# Machine-learning estimates for known or invented materials (not calculations)

amorphous Nb16Zr9.5Hf5.2O69.3 | ML-r²SCAN with HSE06's shift (remark: a learned potential made the glass; this method failed a lab check) | estimated E_Tauc 4.3 eV
InAs/In0.25Al0.75As0.1875Sb0.8125 heterostructure on a (001) InP substrate | ML-HSE06+SOC (remark: this method failed a lab check) | hole barrier from the first layer into the second layer -0.4 eV
AlN (10-10) contacted by TiNi3 | ML-DFT-r2SCAN | areal energy density of the interface 2.2 J/m^2
BiIn2ScTe6 (C2), native In interstitial (In_i) | ML-r²SCAN+rVV10 with HSE06 band edges (remark: further charges may be stable) | (1+/0) level relative to the valence band maximum 1.1 eV
Mg9Ag6Sb8 (F-43m) | ML-DFT-r2SCAN | incompressibility 54 GPa
IrRh4Ti (Cmmm), Ti/Ir site exchange, charge: 0 | ML-DFT-r2SCAN | ΔE for site exchange of a nearby atom pair 0.4 eV
PdBaF5 (100) (C2/c) | ML-DFT-r2SCAN | E_vac − E_VBM 7.3 eV
Pt2Cu2V4Ti (Pm) | ML-DFT-r2SCAN | plasma energy 2.3 eV
Tl3ScB4O12 (R32) | ML-DFT-r2SCAN | ΔE_f -2.1 eV per atom
C24H48F2O2 (P-1) | ML-DFT-HSE06 | estimated bandgap 6.1 eV
crystalline W3Zr on top of a-SiO2 | ML-DFT-r2SCAN (remark: a learned potential made the glass; this method failed a lab check) | effective work function of the metal on the dielectric 4.0 eV
SnS monolayer supported on Ru (11-20) | ML-r²SCAN+rVV10 | unrelaxed work of separation W_sep 4.3 J/m^2
BiLiS2 (100) (I41/amd) | ML-DFT-r2SCAN | E_vac − E_VBM 5.0 eV
SnAu on top of a-HfSiO4 | ML-DFT-r2SCAN (remark: a learned potential made the glass; this method failed a lab check) | effective work function of the metal on the dielectric 4.5 eV
ZrHfSe4 (2L) | ML-r²SCAN+rVV10 (remark: this method failed a lab check) | interfacial work of separation 0.29 J/m^2
AlCs2F5 (Pmn21) | ML-DFT-r2SCAN | hole effective mass 19 m_e
TiAlLaO5 (C2/c) | ML-DFT-r2SCAN | estimated bandgap 3.3 eV
BiNaO2 (C2/c) | ML-G0W0 with spin-orbit coupling | estimated bandgap 2.4 eV
In3Sn3Bi (P-1) | ML-DFT-r2SCAN | plasma energy 6.6 eV
WCaBa2O6 (111) (Ibca) | ML-r²SCAN+rVV10 | E_vac − E_VBM 4.8 eV
Al4Fe4Si3Ge3 (P63mc) | ML-DFT-HSE06 | estimated bandgap 0.0 eV
AlxGa1−xN (x = 0.1875)/InxAl1−xN (x = 0.1875) heterostructure on a (0001) Al0.5Ga0.5N substrate | ML-HSE06+SOC (remark: this method failed a lab check) | hole barrier from the first layer into the second layer 0.1 eV
amorphous Si68Y32 oxide | an ML model of a learned potential | mass density 3.2 g/cm3
Na10As2S15 (Pban) | ML-DFT-HSE06 | estimated bandgap 2.8 eV